Estimates for ideal, clean interfaces

1. tetragonal Ta$_3$B$_2$ (100) on top of cubic Ge (100): ML-predicted r2SCAN+rVV10 (remark: this method failed a lab check: work of separation) work of separation W$_{sep}$ 3 J m-2
2. hexagonal MgTe (11-20) on top of hexagonal ZnO (11-20): ML-predicted r2SCAN+rVV10 work of separation W$_{sep}$ 1 J m-2
3. Pm-3m MgPd(100) on F-43m CdTe(100): ML-predicted r2SCAN+rVV10 (remark: this method failed a lab check: work of separation) work of separation W$_{sep}$ 1.7 J m-2
4. hexagonal MgB$_2$ (10-11) on top of trigonal MgO$_2$H$_2$ (0001): ML-predicted r2SCAN+rVV10 (remark: this method failed a lab check: work of separation) work of separation W$_{sep}$ 0.4 J m-2
5. I4/mmm Na4OI2(001) on R-3m CuAlO2(11-20): ML-predicted r2SCAN+rVV10 work of separation W$_{sep}$ 0.6 J m-2
6. cubic SrS (100) on top of orthorhombic TlF$_3$ (010): ML-predicted r2SCAN+rVV10 work of separation W$_{sep}$ 1.1 J m-2
7. Pbam Ti9Se2(010) on I4/mcm Nb5Si3(100): ML-predicted r2SCAN+rVV10 work of separation W$_{sep}$ 2.8 J m-2
8. CsCl-type YbPd (110) on top of cubic CdTe (110): ML-predicted r2SCAN+rVV10 (remark: this method failed a lab check: work of separation) work of separation W$_{sep}$ 1.6 J m-2
9. orthorhombic AlGaN$_2$ (100) [wurtzite (11-20)] on top of rhombohedral CaCO$_3$ (10-14): ML-predicted r2SCAN+rVV10 work of separation W$_{sep}$ 1.2 J m-2
10. W (110) in contact with spinel-structured MgAl$_2$O$_4$ (001): ML-predicted r2SCAN+rVV10 (remark: this method failed a lab check: a work of adhesion's change between two substrates) work of separation W$_{sep}$ 1.2 J m-2
11. Pt3Sn(111) on GeO2(0001) (quartz structure): ML-predicted r2SCAN+rVV10 (remark: this method failed a lab check: a work of adhesion's change between two substrates) work of separation W$_{sep}$ 0.5 J m-2
12. hexagonal NbAu$_2$ (10-10) on top of trigonal ZrS$_2$ (0001): ML-predicted r2SCAN+rVV10 (remark: this method failed a lab check: work of separation) work of separation W$_{sep}$ 2 J m-2